Estimated by a model fitted to DFT

crystal & method & remark & ideal work of separation [J m⁻²] \\
\hline
Fm-3m Pt(100) on I-42d ZnSnP2(100) & ML-predicted r²SCAN+rVV10 & this method failed a lab check: work of separation & 3.27 \\
Fm$\bar{3}$m ThN(100) on a P6$_3$/mmc La(0001) substrate & ML-predicted r²SCAN+rVV10 & - & 1.97 \\
I4/mcm V$_5$Si$_3$(110) on a Fm$\bar{3}$m ZrN(100) substrate & ML-predicted r²SCAN+rVV10 & - & 3.63 \\
P63/mmc Er(0001) on P6/mmm HfB2(0001) & ML-predicted r²SCAN+rVV10 & - & 4.97 \\
C2/c Y$_2$SiO$_5$(10$\bar{1}$) on a Pnma YF$_3$(010) substrate & ML-predicted r²SCAN+rVV10 & - & 1.01 \\
P6$_3$/mmc Tl(10$\bar{1}$0) on an Im$\bar{3}$m Li(110) substrate & ML-predicted r²SCAN+rVV10 & - & 1.18 \\
P2$_1$/m HfSe$_3$(001) on a Fm$\bar{3}$m LiF(100) substrate & ML-predicted r²SCAN+rVV10 & - & 0.26 \\
P6/mmm TiB$_2$(10$\bar{1}$1) on a F$\bar{4}$3m GaSb(110) substrate & ML-predicted r²SCAN+rVV10 & this method failed a lab check: work of separation & 1.57 \\
Pm$\bar{3}$m HfIr$_3$(111) on a P$\bar{3}$m1 SrMg$_2$As$_2$(0001) substrate & ML-predicted r²SCAN+rVV10 & this method failed a lab check: work of separation & 2.08 \\
Fm$\bar{3}$m CdF$_2$(110) on an I4$_1$/a BaWO$_4$(001) substrate & ML-predicted r²SCAN+rVV10 & - & 0.79 \\
P$\bar{6}$m2 LiPd(10$\bar{1}$1) on a P4$_2$/mnm RuO$_2$(110) substrate & ML-predicted r²SCAN+rVV10 & - & 2.34 \\
Im$\bar{3}$m Cr(110) on a Pm$\bar{3}$m TiTc(100) substrate & ML-predicted r²SCAN+rVV10 & - & 4.97 \\